Estimates, from a fitted model

Table. ML-estimated band gap E_g [eV].
Cu1.93Zn0.784Mn0.196Si1.03Se4, 2.2
AgEuSiS4, 1.9
Li4PtO4, 2.5
RbCrHgCl6, 2.4
In0.95Al0.05As (F-43m), 0.52
Si0.9Al0.1O1.984H0.019, 8.1
TbH3, 2.5
BaBrCl (Pnma), 6.9
Rb4BaP4O12, 7.0
Al11CuSi3P3O31, 5.0
Tl2ZrI6, 2.2
CaSe0.6S0.4 (Fm-3m, No. 225), 4.0
Ca0.6Zn0.4O, 4.6
SbPH4Br6, 3.0
Cs4BiS7F3, 1.8
Tl0.4K0.6Ag3S2, 1.2